Values estimated by a neural network for possibly hypothetical materials (not calculations).

ML-r2SCAN+U and HSE06 run on orthorhombic BaIr₂O₄ [Pnma] finished: highest longitudinal-optic (LO) polar mode frequency = 640 cm⁻¹
ML-r2SCAN and r2SCAN+rVV10 run on monoclinic Rb₄NaGeH₂S₂Br₅ [P2₁] finished: highest longitudinal-optic (LO) polar mode frequency = 2057 cm⁻¹
ML-r2SCAN run on monoclinic K₂TlGaSn₄ [Cc] finished: highest longitudinal-optic (LO) polar mode frequency = 195 cm⁻¹
ML-r2SCAN+U run on rhombohedral Nd₂CoAlO₆ [R3̄] finished: highest longitudinal-optic (LO) polar mode frequency = 734 cm⁻¹
ML-r2SCAN run on monoclinic Cu₂LaAlSe₂Te₂ [C2] finished: highest longitudinal-optic (LO) polar mode frequency = 359 cm⁻¹
ML-r2SCAN+U and PBEsol+U run on monoclinic Sc₂VO₆ [P2/c] finished: highest longitudinal-optic (LO) polar mode frequency = 898 cm⁻¹
ML-r2SCAN and r2SCAN+rVV10 run on trigonal HgSiSe [P3m1] finished: highest longitudinal-optic (LO) polar mode frequency = 468 cm⁻¹
ML-r2SCAN and HSE06 run on monoclinic potassium pyrovanadate [P2/m] finished: highest longitudinal-optic (LO) polar mode frequency = 991 cm⁻¹
ML-r2SCAN run on K2MoO3(TeO3) [Cmcm] finished: highest longitudinal-optic (LO) polar mode frequency = 936 cm⁻¹
ML-r2SCAN run on triclinic NaPOsO₅ [P1̄] finished: highest longitudinal-optic (LO) polar mode frequency = 1138 cm⁻¹
ML-r2SCAN run on TlYGeS4 [P21/m] finished: highest longitudinal-optic (LO) polar mode frequency = 430 cm⁻¹
ML-r2SCAN run on monoclinic RbAlGe₂O₄ [Pc] finished: highest longitudinal-optic (LO) polar mode frequency = 893 cm⁻¹